ML-r2SCAN gives YRu3B2 (space group P6/mmm, no. 191) an intrinsic resistivity at 300 K of 36.3 μΩ-cm.
ML-r²SCAN+rVV10 with HSE06 band edges gives the Re(0001)/SrO(001) (rock salt structure) interface a Schottky barrier to the conduction band of 2.03 eV.
ML-r2SCAN gives melt-quenched amorphous Fe–Si–P (58 at.% Fe, 10 at.% Si and 32 at.% P) (remark: a learned potential made the glass) a mass density (ρ) of 6.29 g cm⁻³.
ML-r²SCAN+rVV10 gives GaP(110) on a ZrGeO4(112) substrate, fit 2 (remark: this method failed a lab check) a W_sep of 1.26 J/m^2.
ML-HSE06 with spin–orbit coupling gives an In0.1875Al0.6875Ga0.125As0.3125P0.6875/In0.4375Ga0.5625As0.0625P0.9375 heterostructure, pseudomorphic on AlAs0.8125P0.1875(001) (remark: this method failed a lab check) an Ec(In0.4375Ga0.5625As0.0625P0.9375) - Ec(In0.1875Al0.6875Ga0.125As0.3125P0.6875) of 0.12 eV.
ML-r²SCAN+rVV10 with HSE06 band edges predicts that a film of cubic NbN(100) on hexagonal Si3N4(10-10) (remark: this method failed a lab check) has a Schottky barrier to the conduction band of 3.48 eV.
ML-r2SCAN gives Y2Hf3ZrGa18 (space group P4/n, no. 85) a free-carrier plasma frequency of 4.87 eV.
ML-HSE06 predicts that Sn2ClF3 (space group P2_13, no. 198) has a high-frequency dielectric constant ε∞ of 3.64.
ML-r2SCAN predicts that YIrF6 (space group R-3) has a formation energy of -2.92 eV/atom.
ML-r2SCAN predicts that a neutral nitrogen vacancy defect (VN) in C23H45N3O3 (space group P1, no. 1) (N-rich limit) has an E_form of 2.09 eV.
ML-r²SCAN+rVV10 gives the Bi(0001)/ZnO(11−20) (wurtzite structure) interface (remark: this method failed a lab check) a W_sep of 0.55 J/m^2.
ML-r²SCAN+rVV10 gives Ca6BiSb2As3 (space group C2/c, no. 15) an estimated band gap of 0.57 eV.
ML-r2SCAN predicts that Ba3InGa4Co4SnPt2 (space group P4/nmm, no. 129) has a shear modulus of elasticity of 26.6 GPa.
ML-r2SCAN gives a-SiO2/(Nd,Mo)Ox/a-HfO2 (Nd:Mo = 75:25 in the interlayer) (remark: a learned potential made the glass; this method failed a lab check; the HfO2 is largely crystalline) a change in threshold voltage of -0.445 V.
ML-r²SCAN with HSE06's shift predicts that melt-quenched amorphous Sb–Te–Se (18 at.% Sb, 64 at.% Te and 18 at.% Se) (remark: a learned potential made the glass; this method failed a lab check) has an estimated Tauc gap of 0.58 eV.
ML-r²SCAN with HSE06 band edges gives Cu2As on AlGaN2(0001) (remark: this method failed a lab check) a Schottky barrier to the conduction band of 1.59 eV.
ML-r²SCAN+D3 predicts that amorphous Ge37Ga11Se52 (remark: a learned potential made the glass) has a ΔE_form of -0.23 eV/atom.
ML-r²SCAN+rVV10 predicts that melt-quenched amorphous InMgOx (In:Mg = 97:3) (remark: a learned potential made the glass) has a mass density (ρ) of 6.83 g cm⁻³.
ML-r2SCAN predicts that a neutral Na vacancy in KNa2Ta3Si3O15 (space group C2/m) (Na-rich) has an E_form of 5.44 eV.
an ML model of the bands' velocities (r²SCAN, with PBEsol's spin-orbit correction) gives Ca6ZnCo2N3 (space group P-6m2, no. 187) an intraband plasma energy at the r2SCAN level of 1.92 eV.
ML-r2SCAN predicts that Rb9Ac6Au3C6S16 (011) (space group P1, no. 1) has an IP of 3.92 eV.
ML-r2SCAN predicts that SrYLiS3 (space group Cmcm, no. 63) (remark: without LO-TO splitting) has a highest phonon wavenumber at q = 0 (without LO–TO splitting) of 410 cm⁻¹.
ML-r²SCAN+U predicts that K2Rb2MnF6 (space group R-3c, no. 167) has an effective hole mass of 31.2 m_0.
an ML model of a learned potential predicts that melt-quenched amorphous Si0.67Al0.26Ti0.07Ox has a mass density (ρ) of 2.32 g cm⁻³.